Estimated by a model fitted to DFT

Q: What does surrogate HSE06 give for a Sr_Si substitution paired with a V_C vacancy in 4H-SiC?
A: The defect-pair binding energy for Sr_Si(-1) + v_C(+2) → Sr_Si–v_C(+1) is 4.36 eV.

Task: estimate the ML-predicted HSE06 result for In on the Al sublattice and one Hf atom in place of a host Al atom on neighbouring sites in θ-Al2O3 (space group C2/m).
Answer: pair binding energy (Hf_Al(+1) + In_Al(0) → Hf_Al–In_Al(+1)) 0.03 eV

Q: What does ML-HSE06 give for a complex of gold substituting for silicon and platinum at a silicon site in diamond cubic Si (space group Fd-3m)?
A: The binding energy for Au_Si(0) + Pt_Si(+1) → Au_Si–Pt_Si(+1) is 1.4 eV.

Task: estimate the ML-estimated HSE06 result for a nearest-neighbor pair of an extra, interstitial N atom and substitutional F on the O sublattice in polar orthorhombic HfO2.
Answer: equilibrium binding energy at the host's own trapped hole's level -1.04 eV